# ML estimates for materials that may not exist

ML-r²SCAN+rVV10 run on amorphous Sb70Se30 (remark: a learned potential made the glass) finished: mass density (ρ) = 5.82 g/cm^3
ML-DD-r²SCANH with spin-orbit coupling run on C34H30N4O2 (P-1) finished: predicted VBM–CBM gap = 3.93 eV
ML-DFT (r2SCAN) run on KTlTe (Pnma), (013) surface finished: surface energy = 0.19 J m⁻²
ML-r²SCAN+rVV10 run on cubic CuI(110)/zinc-blende BN(110), coincidence cell 2 (remark: this method failed a lab check) finished: work of separation = 0.17 J m⁻²
ML-r²SCAN with HSE06 band edges run on VMg4As3O14 (C2/c, monoclinic), point defect Mg_V, in the growth that favours it most (remark: further charges may be stable) finished: midgap formation energy = 5.06 eV
ML-r²SCAN+rVV10 run on Y2FeRuC2 (P42/mcm), (111) surface finished: work function Φ = 3.41 eV
ML-DFT (r2SCAN) run on ScPd on AlP(110) finished: interfacial energy γ = 0.21 J m⁻²
ML-DFT (r2SCAN) run on RhRbCs2F6(111) surface (Fm-3m, cubic) finished: surface energy = 0.36 J m⁻²
an ML model of a learned potential run on melt-quenched amorphous Ge0.56Te0.44 finished: mass density (ρ) = 5.30 g/cm^3
ML-r²SCAN+rVV10 with HSE06 band edges run on cubic GaSb(111)A deposited on hexagonal InGaO3(0001) finished: barrier height for holes going from GaSb to InGaO3 = 3.63 eV
ML-r²SCAN+rVV10 run on In2Sc4S9(001) surface (Pnma, orthorhombic), from the bulk band edges finished: E_vac − E_VBM = 6.39 eV
ML-DFT (r2SCAN) run on Al8Pd4Ba (I4/mmm, tetragonal) finished: predicted VBM–CBM gap = 0.00 eV